Estimates for ideal, clean interfaces

According to estimated r²SCAN+rVV10, Pd$_{3}$Sn(100) (Pm$\bar{3}$m)/Ni$_{3}$Se$_{2}$(01$\bar{1}$2) (R32) has a work of separation of 1.89 J/m². At the estimated r²SCAN+rVV10 level, CuSe$_{2}$(101) (Pnnm)/BaMg$_{2}$As$_{2}$(10$\bar{1}$1) (P$\bar{3}$m1) (remark: this method failed a lab check: work of separation) shows a work of separation of 0.69 J/m².